Output of a DFT surrogate for real and hypothetical materials.

formula, method, n-SBH [eV]
Bi(0001) on GaN(11−20) (wurtzite structure), ML-r2SCAN+rVV10 with HSE06 band edges, 1.34
film of Au(111) on Y₂SiO₅(1̄11), ML-r2SCAN+rVV10 with HSE06 band edges, 3.86
film of Sb(0001) on NaTaO₃(010), ML-r2SCAN+rVV10 with HSE06 band edges, 1.43
film of CuPd(110) on LaPO₄(001), ML-r2SCAN+rVV10 with HSE06 band edges, 3.66
Cr(110) on BaF2(110) (fluorite structure), ML-r2SCAN+rVV10 with HSE06 band edges, 2.62
film of Hf(0001) on LaGaO₃(010), ML-r2SCAN+rVV10 with HSE06 band edges, 1.80
film of Pt₃Sn(111) on Ti-terminated CaTiO₃(010), ML-r2SCAN+rVV10 with HSE06 band edges, 0.89
film of Rh(111) on YAlO₃(001), ML-r2SCAN+rVV10 with HSE06 band edges, 3.87
film of Pd(111) on KBr(110), ML-r2SCAN+rVV10 with HSE06 band edges, 2.54
film of Pb(111) on MoO₃(100), ML-r2SCAN+rVV10 with HSE06 band edges, 0.42
film of Ta(110) on HfSiO₄(101), ML-r2SCAN+rVV10 with HSE06 band edges, 2.74
film of TiAl(101) on α-cristobalite-structured SiO₂(101), ML-r2SCAN+rVV10 with HSE06 band edges, 3.28
Rh(001) on YAlO3(100) (orthorhombic perovskite structure), ML-r2SCAN+rVV10 with HSE06 band edges, 3.70
Au(001) on AlF3(11−20) (rhombohedral trifluoride structure), ML-r2SCAN+rVV10 with HSE06 band edges, 1.99
film of Mo(110) on YOF(0001), ML-r2SCAN+rVV10 with HSE06 band edges, 2.55
film of CuZn(110) on Ta₂O₅(110), ML-r2SCAN+rVV10 with HSE06 band edges, 1.68